Surrogate-model predictions for known or invented materials:

* ZrO2(100) [P42/nmc] on a PbSb2O6(10-12) [P-31m] substrate: ML-r2SCAN+rVV10 with HSE06 band edges CBM of the film relative to the substrate 1.60 eV
* orthorhombic Ba2TbTlSe5 in Cmc21: ML-r2SCAN+rVV10 shifted to the HSE06 gap ideal PCE at 0.5 μm absorber thickness (direct transitions only) 27.0 %